# Estimates from a network trained on simulations for materials that may not exist

crystal & functional & remark & metal gate effective work function [eV] \\
\hline
PtCo3 on amorphous ZrO2 & ML-r2SCAN meta-GGA & a learned potential made the glass; this method failed a lab check & 4.58 \\
Ag$_3$Al/amorphous ZrO$_2$ interface, interfacial oxygen 7 nm⁻² & ML-r2SCAN meta-GGA & a learned potential made the glass; this method failed a lab check & 4.70 \\
Mg$_3$Ti/amorphous HfSiO$_4$ interface & ML-r2SCAN meta-GGA & a learned potential made the glass; this method failed a lab check & 3.68 \\
AlZn on amorphous Al2O3 & ML-r2SCAN meta-GGA & a learned potential made the glass; this method failed a lab check & 3.70 \\